Estimates from a network trained on simulations for possibly hypothetical materials

| formula | functional | remark | Schottky barrier Φn [eV] |
|---|---|---|---|
| YTe contact on diamond(110) | ML-r2SCAN with HSE06 band edges | this method failed a lab check | 4.07 |
| ZrC contact on Si(110), with Sc segregated at the interface | ML-r2SCAN with HSE06 band edges | this method failed a lab check | 0.37 |
| SrSi on Ga2AsSb(110) | ML-r2SCAN with HSE06 band edges | this method failed a lab check | 0.04 |
| LaPd₅ contact on 3C-SiC(110) | ML-r2SCAN with HSE06 band edges | this method failed a lab check | 0.63 |
| ScIn₃ contact on GaN(101̄0) | ML-r2SCAN with HSE06 band edges | this method failed a lab check | 0.58 |
| ZrCo₂ contact on Ge(111) | ML-r2SCAN with HSE06 band edges | this method failed a lab check | 0.42 |
| TiNi₃ contact on c-BN(110) | ML-r2SCAN with HSE06 band edges | this method failed a lab check | 3.13 |
| RhSn₂ contact on CdZnTe₂(001) | ML-r2SCAN with HSE06 band edges | this method failed a lab check | 0.70 |
| Tm contact on c-BN(001) | ML-r2SCAN with HSE06 band edges | this method failed a lab check; 4f levels left out | 3.44 |
| Zr5Si3 on AlAs(110) | ML-r2SCAN with HSE06 band edges | this method failed a lab check | 0.66 |
| LaGa2 on AlGaN2(0001) | ML-r2SCAN with HSE06 band edges | this method failed a lab check | 1.08 |
| Lu on diamond(001) | ML-r2SCAN with HSE06 band edges | this method failed a lab check | 4.25 |
| MoAl₅ contact on SiGe(001) | ML-r2SCAN with HSE06 band edges | this method failed a lab check | 0.63 |
| MoP contact on ZnO(0001̄) | ML-r2SCAN with HSE06 band edges | this method failed a lab check | -0.24 |
| VPt3 on β-Ga2O3(100) | ML-r2SCAN with HSE06 band edges | this method failed a lab check | 0.74 |
| ZrOs on In2AsP(110) | ML-r2SCAN with HSE06 band edges | this method failed a lab check | -0.18 |